Machine-learning estimates, not calculations

formula; functional; separation work [J m-2]
P4132 Mo3Al2C(100) on Pm-3m AuZn(100); estimated r2SCAN+rVV10; 3.3